ML estimates for known or invented materials (not first-principles results)

β-Al0.5In0.25Ga1.25O3/β-Ga0.5Al1.5O3 heterostructure, coherently strained to (010)-oriented β-Ga2O3 by an ML model of a dielectric-dependent hybrid + SOC (remark: this method failed a lab check) => barrier height for electrons going from β-Al0.5In0.25Ga1.25O3 to β-Al1.5Ga0.5O3 1.24 eV
Ca0.5Pb0.5Zr0.5Hf0.5O3/PbSnO3 heterostructure, coherently strained to (001)-oriented SrHf0.75Ti0.25O3 by an ML model of a dielectric-dependent hybrid + SOC (remark: this method failed a lab check) => barrier height for electrons going from Ca0.5Pb0.5Zr0.5Hf0.5O3 to PbSnO3 -1.87 eV
KTaO3/CaZrO3 on K0.5Ag0.5NbO3(001) by an ML model of a dielectric-dependent hybrid + SOC (remark: this method failed a lab check) => barrier height for electrons going from KTaO3 to CaZrO3 2.19 eV
CaHf0.25Ti0.75O3/LaAl0.5Y0.5O3 on CaTiO3(001) by an ML model of a dielectric-dependent hybrid + SOC (remark: this method failed a lab check) => barrier height for electrons going from CaHf0.25Ti0.75O3 to LaAl0.5Y0.5O3 2.77 eV
β-Ga2O3/β-Ga0.75Al1.25O3 heterostructure, coherently strained to (001)-oriented β-Al0.5Ga1.5O3 by an ML model of a dielectric-dependent hybrid + SOC (remark: this method failed a lab check) => barrier height for electrons going from β-Ga2O3 to β-Al1.25Ga0.75O3 1.14 eV
SrZrO3/AgTaO3 heterostructure, coherently strained to (001)-oriented BaTiO3 by an ML model of a dielectric-dependent hybrid + SOC (remark: this method failed a lab check) => barrier height for electrons going from SrZrO3 to AgTaO3 -1.63 eV
β-In0.5Al1.5O3/β-In0.5Al0.5GaO3 heterostructure, coherently strained to (−201)-oriented β-Al0.25In0.25Ga1.5O3 by an ML model of a dielectric-dependent hybrid + SOC (remark: this method failed a lab check) => barrier height for electrons going from β-Al1.5In0.5O3 to β-Al0.5In0.5GaO3 -0.85 eV
CaHfO3/PbSnO3 heterostructure, coherently strained to (001)-oriented LaInO3 by an ML model of a dielectric-dependent hybrid + SOC (remark: this method failed a lab check) => barrier height for electrons going from CaHfO3 to PbSnO3 -2.68 eV
SrHfO3/Ca0.5Ba0.5TiO3 heterostructure, coherently strained to (001)-oriented CaTiO3 by an ML model of a dielectric-dependent hybrid + SOC (remark: this method failed a lab check) => barrier height for electrons going from SrHfO3 to Ba0.5Ca0.5TiO3 -2.22 eV
NaNb0.75Ta0.25O3/AgNbO3 heterostructure, coherently strained to (001)-oriented SrTiO3 by an ML model of a dielectric-dependent hybrid + SOC (remark: this method failed a lab check) => barrier height for electrons going from NaTa0.25Nb0.75O3 to AgNbO3 -0.42 eV
β-Ga2O3/β-AlIn0.25Ga0.75O3 on β-Al0.5Ga1.5O3(010) by an ML model of a dielectric-dependent hybrid + SOC (remark: this method failed a lab check) => barrier height for electrons going from β-Ga2O3 to β-AlIn0.25Ga0.75O3 0.61 eV
Sr0.5Ba0.5HfO3/Pb0.5Sr0.5HfO3 heterostructure, coherently strained to (001)-oriented Ca0.5Pb0.5HfO3 by an ML model of a dielectric-dependent hybrid + SOC (remark: this method failed a lab check) => barrier height for electrons going from Ba0.5Sr0.5HfO3 to Sr0.5Pb0.5HfO3 -0.60 eV